Machine-learning estimates for known or invented materials (not calculations).

compound  functional  remark  DC dielectric constant
amorphous (GeO2)0.595(Ta2O5)0.125(TiO2)0.214(La2O3)0.065  ML-r2SCAN  a learned potential made the glass  12.8